Estimated by a model fitted to DFT

Calculations on Zn on Ge's site next to a vacancy of Ge in diamond-cubic Ge in Fd-3m with surrogate HSE06 (remark: shallow levels aren't counted) yield a trap level E_t − E_v (2-/3-) of 0.64 eV. Calculations on Cl on N's site next to Mo on B's site in h-BN in P63/mmc with ML-estimated HSE06 (remark: shallow levels aren't counted) yield a trap level E_t − E_v (4+/3+) of 0.2 eV. Calculations on the arsenic-manganese pair (As(O)–Mn(i)) in theta-Al2O3 with ML-predicted HSE06 (remark: shallow levels aren't counted) yield a trap level E_t − E_v (4+/3+) of 0.6 eV. With ML-estimated HSE06, we obtain for the aluminum-indium pair (Al(Zn)–In(Zn)) in ZnTe in F-43m, No. 216 (remark: shallow levels aren't counted) a trap level E_t − E_v (2+/0) of 2.24 eV. Calculations on the oxygen-platinum pair (O(Si)–Pt(Si)) in diamond cubic Si with ML-estimated HSE06 (remark: shallow levels aren't counted) yield a trap level E_t − E_v (0/-) of 0.87 eV. With ML-HSE06, we obtain for the vacancy-beryllium pair (Vac(S)–Be(i)) in 2H-MoS2 (remark: shallow levels aren't counted) a trap level E_t − E_v (+/0) of 0.4 eV. With ML-predicted HSE06, we obtain for the sodium-vacancy pair (Na(Zr)–Vac(O)) in monoclinic ZrO2 (remark: shallow levels aren't counted) a trap level E_t − E_v (+/-) of 1.24 eV. Calculations on the silver-gallium pair (Ag(Si)–Ga(N)) in sinoite (Si2N2O) with ML-HSE06 (remark: shallow levels aren't counted) yield a trap level E_t − E_v (2-/3-) of 4.95 eV.